Estimates for ideal, clean interfaces

CuAu3(110) on top of YGa2(10-11); ML-r2SCAN+rVV10; W_sep 2.7 J/m2
DyH2(111) on top of ZrW2(111); ML-r2SCAN+rVV10; W_sep 2.89 J/m2